ML estimates for known or invented materials

Os (0001) deposited on YF3 (010) was studied in ML-r²SCAN+rVV10 with HSE06 band edges, where its n-type barrier height equals 4.05 eV.
Pt3Sn (111) deposited on V2O5 (001) was studied in ML-r²SCAN+rVV10 with HSE06 band edges, where its n-type barrier height equals 0.53 eV.
Within ML-r²SCAN+rVV10 with HSE06 band edges, Co (0001) deposited on NaTaO3 (010) is found to have an n-type barrier height of 0.40 eV.
Pd (111) deposited on ZrO2-terminated BaZrO3 (001) was studied in ML-r²SCAN+rVV10 with HSE06 band edges, where its n-type barrier height equals 2.37 eV.
CuPd(110) on LiAlO2(100) (γ-LiAlO2 structure) was studied in ML-r²SCAN+rVV10 with HSE06 band edges, where its n-type barrier height equals 2.71 eV.
Pt3Sn (111) deposited on baddeleyite-type HfO2 (−111) was studied in ML-r²SCAN+rVV10 with HSE06 band edges, where its n-type barrier height equals 2.50 eV.
Within ML-r²SCAN+rVV10 with HSE06 band edges, Os (0001) deposited on Si-terminated La2SiO5 (010) is found to have an n-type barrier height of 2.54 eV.
Ir(001) on BaF2(110) (fluorite structure) was studied in ML-r²SCAN+rVV10 with HSE06 band edges, where its n-type barrier height equals 4.33 eV.
Sr (111) deposited on SrF2 (111) was studied in ML-r²SCAN+rVV10 with HSE06 band edges, where its n-type barrier height equals 1.27 eV.
Ir (111) deposited on YF3 (001) was studied in ML-r²SCAN+rVV10 with HSE06 band edges, where its n-type barrier height equals 5.06 eV.
Within ML-r²SCAN+rVV10 with HSE06 band edges, RuAl (110) deposited on BaO-terminated BaZrO3 (001) is found to have an n-type barrier height of 1.66 eV.
Within ML-r²SCAN+rVV10 with HSE06 band edges, Co (0001) deposited on BaO (110) is found to have an n-type barrier height of 0.49 eV.
Within ML-r²SCAN+rVV10 with HSE06 band edges, Cr(110) on SnO2(110) (rutile structure) is found to have an n-type barrier height of -0.44 eV.
Pd (111) deposited on MgF2 (101) was studied in ML-r²SCAN+rVV10 with HSE06 band edges, where its n-type barrier height equals 3.94 eV.
Ru(0001) on NaF(001) (rock salt structure) was studied in ML-r²SCAN+rVV10 with HSE06 band edges, where its n-type barrier height equals 4.35 eV.
Bi(0001) on YF3(010) (β-YF3 structure) was studied in ML-r²SCAN+rVV10 with HSE06 band edges, where its n-type barrier height equals 3.72 eV.
Within ML-r²SCAN+rVV10 with HSE06 band edges, Zn(0001) on ZrO2-ended BaZrO3(001) (cubic perovskite structure) is found to have an n-type barrier height of 1.59 eV.
Within ML-r²SCAN+rVV10 with HSE06 band edges, Ag (111) deposited on GaN (11−20) is found to have an n-type barrier height of 1.28 eV.
Pt3Sn (111) deposited on MgO (001) was studied in ML-r²SCAN+rVV10 with HSE06 band edges, where its n-type barrier height equals 4.05 eV.
Within ML-r²SCAN+rVV10 with HSE06 band edges, CuZn(110) on BeO(10−10) (wurtzite structure) is found to have an n-type barrier height of 5.27 eV.
Within ML-r²SCAN+rVV10 with HSE06 band edges, Co (0001) deposited on Ta2O5 (110) is found to have an n-type barrier height of 1.75 eV.
CoAl (110) deposited on InTaO4 (010) was studied in ML-r²SCAN+rVV10 with HSE06 band edges, where its n-type barrier height equals 1.50 eV.
Nb (110) deposited on rutile-type GeO2 (110) was studied in ML-r²SCAN+rVV10 with HSE06 band edges, where its n-type barrier height equals 0.49 eV.
Within ML-r²SCAN+rVV10 with HSE06 band edges, Os (0001) deposited on α-cristobalite-type SiO2 (001) is found to have an n-type barrier height of 3.68 eV.